Estimates from a network trained on simulations (not first-principles results):

At the ML-r2SCAN+rVV10 level, MgNaN (P4/nmm) (300 K) shows an isotopically pure lattice thermal conductivity of 7.7 W/m-K.
At the ML-r2SCAN level, V8Al7NbB8O32 (P4212) (300 K) shows an isotopically pure lattice thermal conductivity of 16.2 W/m-K.
At the ML-r2SCAN level, GaFeLa3S7 (P63) shows an isotopically pure average lattice thermal conductivity at 300 K (r2SCAN, BTE) of 0.90 W/m-K.
According to ML-r2SCAN, Eu3WO6(BO3) (Cc) (at 300 K) has an isotopically pure lattice thermal conductivity of 2.18 W/m-K.
According to ML-r2SCAN, CuBiO2 (Immm) (300 K) has an isotopically pure lattice thermal conductivity of 5.4 W/m-K.
According to ML-r2SCAN+U, Rb2FeF5 (C2/c) (at 300 K) has an isotopically pure lattice thermal conductivity of 0.88 W/m-K.
At the ML-r2SCAN+U+rVV10 level, PuPbTlBr6 (P-31c) (300 K) shows an isotopically pure lattice thermal conductivity of 0.43 W/m-K.
At the ML-r2SCAN level, C13H11N3O5 (P21) (temperature: 300) shows an isotopically pure average lattice thermal conductivity at 300 K (r2SCAN, BTE) of 1.35 W/m-K.
At the ML-r2SCAN level, Mg4Ge2BiSbRhS12 (P1) (300 K) shows an isotopically pure lattice thermal conductivity of 1.40 W/m-K.
According to ML-r2SCAN+rVV10, FeAl3Br3Cl9 (Pm) (temperature: 300) has an isotopically pure average lattice thermal conductivity at 300 K (r2SCAN, BTE) of 0.73 W/m-K.
According to ML-r2SCAN, BaNb2O6 (P-31m) has an isotopically pure average lattice thermal conductivity at 300 K (r2SCAN, BTE) of 2.69 W/m-K.
According to ML-r2SCAN, BaSm2O4 (Pnma) (at 300 K) has an isotopically pure lattice thermal conductivity of 4.0 W/m-K.
According to ML-r2SCAN, LaAc3Se6 (P21/m) (300 K) has an isotopically pure lattice thermal conductivity of 1.81 W/m-K.
According to ML-r2SCAN, KSr2BiTi4O12 (P4mm) (temperature: 300) has an isotopically pure average lattice thermal conductivity at 300 K (r2SCAN, BTE) of 3.3 W/m-K.
According to ML-r2SCAN+U, Fe8CoZn3O16 (P-4m2) (300 K) has an isotopically pure lattice thermal conductivity of 20.0 W/m-K.
At the ML-r2SCAN+U level, FeVMg2SbO8 (R32) (300 K) shows an isotopically pure lattice thermal conductivity of 7.9 W/m-K.
At the ML-r2SCAN level, SnCa5S6 (C2/m) shows an isotopically pure average lattice thermal conductivity at 300 K (r2SCAN, BTE) of 4.4 W/m-K.
At the ML-r2SCAN level, ordered In2Te1.5S1.5 (Amm2) (300 K) shows an isotopically pure lattice thermal conductivity of 1.44 W/m-K.
At the ML-r2SCAN level, Cu3Na3P2 (Pmc21) (temperature: 300) shows an isotopically pure average lattice thermal conductivity at 300 K (r2SCAN, BTE) of 1.35 W/m-K.
According to ML-r2SCAN, Zn7CuO8 (Cm) (300 K) has an isotopically pure lattice thermal conductivity of 12.3 W/m-K.
At the ML-r2SCAN+rVV10 level, Ba9Sr2As6Pd3Pt2 (R3) (temperature: 300) shows an isotopically pure average lattice thermal conductivity at 300 K (r2SCAN, BTE) of 0.71 W/m-K.
According to ML-r2SCAN, InSmTe3 (Pmc21) has an isotopically pure average lattice thermal conductivity at 300 K (r2SCAN, BTE) of 1.36 W/m-K.
According to ML-r2SCAN+rVV10, CuCa3BaSbSe9 (C2/c) (300 K) has an isotopically pure lattice thermal conductivity of 0.62 W/m-K.
At the ML-r2SCAN+rVV10 level, BiGaBeTe4 (I-4) (temperature: 300) shows an isotopically pure average lattice thermal conductivity at 300 K (r2SCAN, BTE) of 1.62 W/m-K.
At the ML-r2SCAN level, CdSn4Se5 (P3m1) (at 300 K) shows an isotopically pure lattice thermal conductivity of 0.93 W/m-K.
According to ML-r2SCAN, ordered Cd0.75Zn0.25Te (I-42m) (temperature: 300) has an isotopically pure average lattice thermal conductivity at 300 K (r2SCAN, BTE) of 4.7 W/m-K.
According to ML-r2SCAN+rVV10, InYSe3 (P21/m) (300 K) has an isotopically pure lattice thermal conductivity of 1.52 W/m-K.
At the ML-r2SCAN+rVV10 level, KAg3Sn4Ge3Ti3As12 (P1) shows an isotopically pure average lattice thermal conductivity at 300 K (r2SCAN, BTE) of 1.06 W/m-K.
At the ML-r2SCAN level, Sr2NiWO6 (I4/m) (temperature: 300) shows an isotopically pure average lattice thermal conductivity at 300 K (r2SCAN, BTE) of 2.75 W/m-K.
At the ML-r2SCAN level, Ag2Mn2ThC8S2 (Fdd2) (300 K) shows an isotopically pure lattice thermal conductivity of 3.04 W/m-K.
According to ML-r2SCAN+U, Li4CrF6 (P21/c) (at 300 K) has an isotopically pure lattice thermal conductivity of 2.37 W/m-K.
At the ML-r2SCAN+rVV10 level, LiRbS (P-1) (temperature: 300) shows an isotopically pure average lattice thermal conductivity at 300 K (r2SCAN, BTE) of 1.38 W/m-K.